These calculated values have been blurred a little, so none is exact

Within approximate hybrid DFT (HSE06), Si on Al's site next to a vacancy of N in wurtzite AlN (P63mc) is found to have a (2+/+) defect level above the top of the valence band of 3.03 eV.
P_Si–Hf_Si in β-Si3N4 was studied in approximate hybrid DFT (HSE06), where its Eb (Hf_Si⁰ + P_Si⁺ → (Hf_Si-P_Si)⁺, positive = bound) equals 0.78 eV.
C on O's site next to Si on In's site in bixbyite In2O3 (Ia-3) was studied in approximate hybrid DFT (HSE06) (remark: C_O–Si_In(+3) has rearranged away from the named sites), where its Eb (n-type limit, EF = Ec, positive = bound) equals 1.02 eV.
Within approximate DFT (r2SCAN), Be_i migration in BN (F-43m) (zinc-blende, doubly positive) is found to have a 3D migration barrier of 1.93 eV.
Within approximate hybrid DFT (HSE06), Vac_Ga–Be_Ga in GaSb is found to have a (2-/3-) defect level below the bottom of the conduction band of 0.88 eV.
Within approximate hybrid DFT (HSE06), the Zr_Hf defect in monoclinic HfO2 is found to have a (0/-) defect level above the top of the valence band of 5.82 eV.
Within approximate hybrid DFT (HSE06), Vac_O–F_O in θ-Al2O3 (C2/m) is found to have an Eb (neutral pair from neutral constituents, positive = bound) of 0.87 eV.
Within approximate DFT (r2SCAN), Cl migration by the interstitial mechanism in GaN (P63mc) (wurtzite, charge -1) is found to have a 2D migration barrier in the (0 0 1) plane of 1.21 eV.
Within approximate hybrid DFT (HSE06), Sr_Zr–C_O in m-ZrO2 is found to have an Eb (n-type limit, EF = Ec, positive = bound) of -1.22 eV.
Within approximate hybrid DFT (HSE06), Vac_Si–Ga_Si in Si is found to have an Eb (Ga_Si⁻ + Vac_Si⁺ → (Ga_Si-Vac_Si)⁰, positive = bound) of 1.53 eV.
Vac_Al–Si_Al in rhombohedral LaAlO3 (R-3c) was studied in approximate hybrid DFT (HSE06) (remark: the host may rearrange around Si_Al–v_Al(+2); the host may rearrange around Si_Al–v_Al(+1)), where its (2+/+) defect level above the top of the valence band equals 1.19 eV.
Sn_Ge–S_Ge in Ge was studied in approximate hybrid DFT (HSE06), where its Eb (S_Ge²⁺ + Sn_Ge⁰ → (S_Ge-Sn_Ge)²⁺, positive = bound) equals 0.29 eV.
Within approximate hybrid DFT (HSE06), Ti_Si–Si_C in 4H-SiC is found to have an Eb (Si_C⁺ + Ti_Si⁰ + 2 h⁺ → (Si_C-Ti_Si)³⁺, positive = bound) of 1.18 eV.
Within approximate hybrid DFT (HSE06), S_O–Hf_Ga in β-Ga2O3 (C2/m) is found to have an Eb (EF = Ev + Eg/2, positive = bound) of -0.59 eV.
Within approximate hybrid DFT (HSE06), Si on In's site next to a vacancy of In in CuAu-I ordered InGaAs2 (P-4m2) (an ordered alloy) (remark: v_In can rearrange into a lower defect) is found to have an Eb (p-type limit, EF = Ev, positive = bound) of 0.04 eV.
Mg_Zn–Hf_In in InGaZnO4 (P2/m) (an ordered alloy) was studied in approximate hybrid DFT (HSE06), where its Eb (Hf_In⁺ + Mg_Zn⁰ → (Hf_In-Mg_Zn)⁺, positive = bound) equals 0.22 eV.
Within approximate hybrid DFT (HSE06), S_O–Hf_Si in alpha-quartz SiO2 is found to have an Eb (Hf_Si⁰ + S_O⁺ → (Hf_Si-S_O)⁺, positive = bound) of 0.8 eV.
Within approximate hybrid DFT (HSE06), As migration by the interstitial mechanism in Y3Al5O12 (Ia-3d) (garnet, charge +3) is found to have a migration energy along [1 1 1] of 0.68 eV.
Pd_i migration in HfZrO4 (Pc) (ordered ferroelectric, doubly positive) was studied in approximate hybrid DFT (HSE06), where its migration energy along [1 0 0] equals 1.82 eV.
Within approximate hybrid DFT (HSE06), Y_Ge–P_Ge in α-quartz GeO2 (P3121) (remark: the host may rearrange around P_Ge–Y_Ge(+2); Y_Ge can rearrange into a lower defect; the host may rearrange around Y_Ge(+1)) is found to have an Eb (P_Ge⁺ + Y_Ge⁺ → (P_Ge-Y_Ge)²⁺, positive = bound) of 0.24 eV.
Within approximate hybrid DFT (HSE06), Sn on Zn's site next to Sn on Zn's site in wurtzite ZnO (P63mc) is found to have an Eb (neutral pair from neutral constituents, positive = bound) of 0.38 eV.
Within approximate hybrid DFT (HSE06), H_i–C_i in C (Fd-3m) is found to have a (+/0) defect level below the bottom of the conduction band of 4.4 eV.
F migration by the vacancy mechanism in SnO2 (P42/mnm) (rutile, on O's site, paired with a vacancy of O, charge +3) was studied in approximate DFT (r2SCAN) (remark: The guest and the vacancy have formal charges of one sign, so they may repel, and be kept together only by the definition), where its 3D migration barrier equals 2.05 eV.